Estimated by a model fitted to DFT

crystal & theory & remark & work of separation [J/m²] \\
\hline
body-centered cubic tungsten(100) with a dititanium nitride (210) overlayer & estimated r2SCAN+rVV10 & - & 5.1 \\
rhodium(111)/rhombohedral trifluoride-type aluminum fluoride (10−10) & estimated r2SCAN+rVV10 & this method failed a lab check: a work of adhesion's change between two substrates & 0.2 \\
RbSmO2(10-14) with a Hf5Ge3(10-11) overlayer & estimated r2SCAN+rVV10 & this method failed a lab check: work of separation & 1.4 \\
Ti2Se(100) with a rock-salt niobium nitride (100) overlayer & estimated r2SCAN+rVV10 & - & 2.6 \\
P4/mbm Hf3Ge2(110) on Fm-3m Ni(110) & estimated r2SCAN+rVV10 & - & 4.6 \\
lithium(110)/WC-terminated ζ-Fe2N-type ditungsten carbide (110) & estimated r2SCAN+rVV10 & this method has passed no lab check, and failed one on pairs that react & 2.7 \\
lithium zinc nitride (110) with a ScPt(110) overlayer & estimated r2SCAN+rVV10 & this method failed a lab check: work of separation & 3.3 \\
C2/m Sr2Ru3O10(10-1) on I4/mcm W2B(001) & estimated r2SCAN+rVV10 & - & 5.8 \\
boron suboxide (10-11) with a BaAgP(10-10) overlayer & estimated r2SCAN+rVV10 & - & 1.9 \\
zirconium(0001) with a Hf2Ge(101) overlayer & estimated r2SCAN+rVV10 & - & 3.5 \\
arsenic pentoxide (101) with a molybdenum disilicide (101) overlayer & estimated r2SCAN+rVV10 & this method failed a lab check: work of separation & 2.8 \\
niobium monoxide (100) with a niobium arsenide (001) overlayer & estimated r2SCAN+rVV10 & - & 4 \\
Re(0001) on ZnO(11−20) (wurtzite structure) & estimated r2SCAN+rVV10 & this method failed a lab check: a work of adhesion's change between two substrates & 2 \\
zinc orthostannate (001) [spinel (100)] with a strontium hydride bromide (001) overlayer & estimated r2SCAN+rVV10 & - & 0.4 \\
TiIr3(111) with an actinium dihydride (111) overlayer & estimated r2SCAN+rVV10 & - & 2.8 \\
silver(111) with a CoGa(110) overlayer & estimated r2SCAN+rVV10 & - & 2.4 \\
LaPt2(110) with a MgAu(100) overlayer & estimated r2SCAN+rVV10 & - & 2.6 \\
Fm-3m Rh(111) on Pm-3m YPd3(110) & estimated r2SCAN+rVV10 & - & 3.6 \\
technetium(0001) with a scandium trialuminide (110) overlayer & estimated r2SCAN+rVV10 & - & 3.7 \\
gold(001)/Zr-terminated orthorhombic perovskite-type strontium zirconate (101) & estimated r2SCAN+rVV10 & this method failed a lab check: a work of adhesion's change between two substrates & 1.1 \\
palladium silicide (0001) with a V3Ge(111) overlayer & estimated r2SCAN+rVV10 & - & 4.6 \\
P63mc ZnO(11-20) on F-43m GaAs(110) & estimated r2SCAN+rVV10 & - & 0.9 \\
I4/mmm In(110) on Pm-3m Ti3AlC(100) & estimated r2SCAN+rVV10 & - & 2.1 \\
tantalum(110) with a Mo5Ge3(101) overlayer & estimated r2SCAN+rVV10 & - & 4.6 \\
Pm-3m TiRu(111) on P6/mmm TaB2(10-11) & estimated r2SCAN+rVV10 & - & 3.8 \\
lanthanum(111)/Ti-terminated tetragonal perovskite-type lead titanate (100) & estimated r2SCAN+rVV10 & this method failed a lab check: a work of adhesion's change between two substrates & 2.4 \\
Ca2AsI(0001) with a diyttrium carbide (0001) overlayer & estimated r2SCAN+rVV10 & this method failed a lab check: work of separation & 0.7 \\
ruthenium diarsenide (010) with a Co2MnGa(110) overlayer & estimated r2SCAN+rVV10 & this method failed a lab check: work of separation & 2.8 \\
hafnium ditelluride (0001) with a hexagonal cobalt(10-10) overlayer & estimated r2SCAN+rVV10 & - & 1 \\
barium oxide (100) with a lithium oxide (111) overlayer & estimated r2SCAN+rVV10 & - & 0.7 \\
strontium molybdate (001) with a gadolinium scandate (100) overlayer & estimated r2SCAN+rVV10 & - & 1.2 \\
NbRh3(100) with a silicon ditelluride (0001) overlayer & estimated r2SCAN+rVV10 & - & 2.8 \\